These calculated values have been blurred a little, so none is exact

According to approximate HSE06, the Ba_Hf-N_O pair in monoclinic HfO2 (P21/c) has a ε(-1/-3) above the valence band maximum of 3.38 eV.
At the approximate HSE06 level, a complex of Al on the Ge site and a H interstitial in alpha-quartz GeO2 (P3121) shows a binding energy (positive if they attract) (between neutral defects) of 4.56 eV.
At the approximate HSE06 level, a complex of As substituting for Si and interstitial O at nearest-neighbour separation in 4H-SiC (P63mc) shows a binding energy (positive if they attract) (between neutral defects) of 0.25 eV.
At the approximate HSE06 level, an extra, interstitial Be atom beside P on the N site in wurtzite GaN (P63mc) (remark: the host may rearrange around P_N–Be_i(0)) shows a location of ε(+2/0) above the valence band edge of 3.63 eV.
At the approximate HSE06 level, a single Ga atom replacing Al as a nearest neighbour of Ca at a site normally held by Al in alpha-Al2O3 (R-3c) (remark: some electrons of Ca_Al–Ga_Al(-3) may be the host's own) shows a (-1/-3) level measured from the valence band maximum of 7.46 eV.